# ML estimates for possibly hypothetical materials (not first-principles results)

Calculations on VFe$_2$Zn in P4/mmm, #123 with ML-r2SCAN meta-GGA yield an intraband plasma frequency of 3.4 eV.
With ML-r2SCAN meta-GGA, we obtain for K$_2$Ba$_4$MnO$_4$(ClO$_4$)(OH)$_8$ in P1, #1 a bulk modulus of 31 GPa.
With ML-r2SCAN+rVV10, we obtain for amorphous Ge–Sb–Te (10 at.% Ge, 33 at.% Sb and 57 at.% Te) (remark: a learned potential made the glass) a mass density ρ$_m$ of 5.8 g/cm³.
With ML-r2SCAN meta-GGA, we obtain for an amorphous SiO$_2$/HfO$_2$ gate stack with 50% Gd–50% Ti oxide dipole layer (remark: a learned potential made the glass; this method failed a lab check; the HfO2 is largely crystalline) a ΔV$_{th}$ of -0.22 V.
Calculations on VOCl$_2$F (111) in Pnma, #62 with ML-r2SCAN+rVV10 yield a surface energy σ of 0.1 J/m2.
Calculations on Pa and Cs on each other's sites in CsPa3O2N4 in P4/mmm (charge: 0) with ML-r2SCAN meta-GGA yield an antisite pair formation energy (nearby sites) of 5.6 eV.
Calculations on Ca$_3$VO$_4$ in Pm$\bar{3}$m, #221 with ML-r2SCAN+U yield an enthalpy of formation of -3.0 eV/atom.
Calculations on the In$_{0.125}$Ga$_{0.875}$As$_{0.6875}$P$_{0.3125}$/GaAs$_{0.75}$P$_{0.25}$ heterojunction (substrate: GaAs(001)) with ML-HSE06+SOC (remark: this method failed a lab check) yield a conduction-band edge of GaAs$_{0.75}$P$_{0.25}$ above that of In$_{0.125}$Ga$_{0.875}$As$_{0.6875}$P$_{0.3125}$ of 0.1 eV.
Calculations on NbRh$_3$/BeTe(001) with ML-r2SCAN meta-GGA yield an interfacial energy of 1.0 J/m2.
Calculations on Sn(100) on CaF2(110) (fluorite structure) with ML-r2SCAN+rVV10 (remark: this method failed a lab check) yield an ideal work of separation (W$_{sep}$) of 0.3 J/m2.
With ML-HSE06 hybrid DFT, we obtain for Sb$_{Se}$ in ordered CdTe$_{0.5}$Se$_{0.5}$ in I$\bar{4}$2d, #122 (remark: further charges may be stable) a transition level ε(0/-) measured from the VBM of 0.7 eV.
Calculations on the (102) surface of RaNd2CoS5 in I4/mcm (from the bulk band edges) with ML-r2SCAN meta-GGA (remark: 4f levels left out) yield a valence band maximum below the vacuum level of 5.0 eV.
Calculations on HgMo$_3$Se$_6$ in P$\bar{6}$m2, #187 with ML-r2SCAN+rVV10 yield an enthalpy of formation of -0.6 eV/atom.
With ML-r2SCAN meta-GGA, we obtain for VMn$_4$Sb$_3$Se (001) in C2/m, #12 a r²SCAN ΔE$_{ads}$(S) of -0.9 eV.
With ML-r2SCAN+rVV10, we obtain for Cs$_2$CaCdP$_2$ in P$\bar{4}$m2, #115 an enthalpy of formation of -0.8 eV/atom.
Calculations on MgMo$_3$Se$_4$ (001) in P$\bar{1}$, #2 (from the bulk band edges) with ML-r2SCAN meta-GGA yield a valence band maximum below the vacuum level of 5.1 eV.
Calculations on ScP/ZnO(10$\bar{1}$0) with ML-r2SCAN with HSE06 band edges (remark: this method failed a lab check) yield an electron Schottky barrier of -0.1 eV.
Calculations on CaMg$_3$Pd$_2$ in P6/mmm, #191 with ML-r2SCAN meta-GGA yield an intraband plasma frequency of 5.4 eV.
Calculations on amorphous Al$_{0.51}$Ti$_{0.36}$Hf$_{0.13}$O$_x$ with ML-r2SCAN+rVV10 (remark: a learned potential made the glass) yield a mass density ρ$_m$ of 4.5 g/cm³.
With ML-r2SCAN meta-GGA, we obtain for Mn$_2$Co$_3$ (110) in I4/mmm, #139 a WF of 4.6 eV.
With an ML model of a learned potential, we obtain for amorphous Si-Ti-O-N (cation ratio Si:Ti = 93:7, N/(N+O) = 0.07) a ρ$_{mass}$ of 2.3 g/cm³.
With ML-r2SCAN+rVV10, we obtain for Ga2Fe3CoH6O12 in C2/c an electron band mass of 16 m₀.
With ML-r2SCAN+rVV10 with HSE06 band edges, we obtain for NdOCl(001) on WO$_3$(001) (remark: 4f levels left out) a valence-band edge of NdOCl above that of WO$_3$ of 1.0 eV.
Calculations on amorphous In$_{0.52}$Sn$_{0.29}$Hf$_{0.13}$Al$_{0.06}$O$_x$ with ML-r2SCAN+rVV10 (remark: a learned potential made the glass) yield a Young's modulus (Y) of 120 GPa.